compound, space group, system, method, tensile surface stress averaged over directions [N/m]
SbO(AsO₄), P2₁2₁2₁, (001) face, ML-DFT-r2SCAN, -0.31
AgMnNiF₆(010) surface, C2/c, -, ML-r²SCAN+U, 0.09
As₂S₃(011̄11) surface, R3̄m, -, ML-r²SCAN+rVV10, -0.01
BaO(103) surface, P4/nmm, -, ML-r²SCAN+rVV10, 0.86
L12 AuNi₃(110) surface, -, -, ML-DFT-r2SCAN, 1.83
Sc, Im-3m, (110) surface, ML-DFT-r2SCAN, 0.57
Mg₂MnCo(102) surface, P4/mmm, -, ML-DFT-r2SCAN, 0.61
Mg₃SiN(111) surface, Pm3̄m, -, ML-DFT-r2SCAN, 0.32
YGa(BO₃)₂(101) surface, C2, -, ML-r²SCAN+U, 1.34
Ca3Pb2Se2, R-3m, (10-11) surface, ML-DFT-r2SCAN, 0.32
Ba₂BiNbO₆(001) surface, C2/m, -, ML-DFT-r2SCAN, 0.83
La₄AuO₇(131) surface, C2/m, -, ML-DFT-r2SCAN, 1.49